Estimated by a model fitted to DFT

## HfO2 (Pca21), Sc on Hf's site next to interstitial vanadium (V, which isn't a vacancy)
ML-predicted DFT-HSE06 results
pair binding energy for E_F at midgap (positive = bound): 0.71 eV

## sphalerite (ZnS), vacant Zn site as a nearest neighbour of one Cu atom in place of a host Zn atom
surrogate HSE06 results
remark: shallow levels aren't counted
location of ε(0/-1) above the valence band edge: 0.96 eV

## rutile GeO2, S_O substitutional defect with one Na atom in place of a host Ge atom as its nearest neighbour
estimated HSE06 results
fixed-charge binding energy (q = -3): 0.45 eV

## α-Al2O3, nearest-neighbor pair of interstitial K and Sc in place of one Al atom
ML-predicted HSE06 results
energy released by the reaction Sc_Al(0) + K_i(-1) → Sc_Al–K_i(-1): 1.53 eV

## zinc-blende CdTe (F-43m), zinc substituting for cadmium paired with a beryllium atom at an interstitial site
surrogate HSE06 results
binding energy of the complex formed via Zn_Cd(0) + Be_i(0) → Zn_Cd–Be_i(0): 0.15 eV

## cubic BN, C_B-F_N complex
surrogate HSE06 results
binding energy, neutral complex from neutral partners: 2.67 eV

## HfZrO4 (Pc), F replacing an O atom paired with Se substituting for O, an ordered alloy
ML-HSE06 results
remark: shallow levels aren't counted
transition level above valence band (+1/-1): 5.09 eV

## ZrSiO4 (I41/amd), nearest-neighbour pair of one Co atom in an interstitial position and the K_i defect
surrogate HSE06 results
binding energy for Co_i(0) + K_i(+1) → Co_i–K_i(+1): 0.24 eV